Surrogate-model predictions

[ML-estimated HSE06 hybrid DFT] alpha-alumina in R-3c, no. 167, Ga_O–S_O center (remark: shallow levels aren't counted): transition level above valence band (+1/0) = 3.83 eV
[ML-predicted HSE06 hybrid DFT] zinc-blende InP in F-43m, F on P's site next to O on P's site: binding energy (positive if they attract) (F_P(0) + O_P(+1) → F_P–O_P(+1)) = 0.76 eV
[ML-predicted HSE06 hybrid DFT] 4H-silicon carbide, Ga_Si–Se_Si center: binding energy (positive if they attract) (Fermi level at the valence band's top) = 0.75 eV
[estimated HSE06 hybrid DFT] hexagonal gallium nitride, La_Ga–P_N center: binding energy (positive if they attract) (La_Ga(+1) + P_N(+1) → La_Ga–P_N(+2)) = 0.35 eV
[ML-predicted HSE06 hybrid DFT] monoclinic zirconia in P21/c, no. 14, Cu_i–H_i center: binding energy (positive if they attract) (Cu_i(-1) + H_i(-1) → Cu_i–H_i(-2)) = 0.16 eV
[ML-estimated HSE06 hybrid DFT] β-silicon nitride, interstitial vanadium diffusion, charge state +1: migration barrier = 0.58 eV
[ML-predicted HSE06 hybrid DFT] ferroelectric orthorhombic hafnium oxide, K_Hf–H_i center: binding energy (positive if they attract) (K_Hf(-3) + H_i(+1) → K_Hf–H_i(-2)) = 0.97 eV
[surrogate HSE06 hybrid DFT] zirconium silicate (ZrSiO4) in I41/amd, no. 141, Ge_Si–Li_Si center (remark: shallow levels aren't counted): transition level above valence band (+1/0) = 1.06 eV
[surrogate HSE06 hybrid DFT] wurtzite zinc oxide, Fe_Zn–Sn_Zn center: binding energy (positive if they attract) (Fe_Zn(0) + Sn_Zn(+1) → Fe_Zn–Sn_Zn(+1)) = 0.14 eV
[surrogate HSE06 hybrid DFT] 2H-molybdenum disulfide, Ni_Mo–Ta_Mo center: binding energy (positive if they attract) (between neutral defects) = -0.01 eV
[ML-estimated HSE06 hybrid DFT] cubic boron arsenide in F-43m, no. 216, In_B–F_i center: binding energy (positive if they attract) (between neutral defects) = 0.41 eV
[estimated r2SCAN meta-GGA] rutile germanium dioxide, Ga_i diffusion, charge state +1: migration barrier = 0.73 eV
[surrogate r2SCAN meta-GGA] wurtzite aluminum nitride, Mo_i diffusion, charge state 0: migration barrier = 2.24 eV
[estimated HSE06 hybrid DFT] hafnon (hafnium silicate), N_O–Se_O center: binding energy (positive if they attract) (N_O(-1) + Se_O(-2) → N_O–Se_O(-3)) = -0.41 eV
[ML-HSE06 hybrid DFT] bixbyite indium oxide in Ia-3, no. 206, In_O–S_O center (remark: shallow levels aren't counted): transition level above valence band (+1/0) = 2.29 eV
[ML-HSE06 hybrid DFT] zinc-blende GaP in F-43m, C on P's site next to a vacancy of Ga (remark: shallow levels aren't counted): transition level above valence band (-3/-4) = 2.11 eV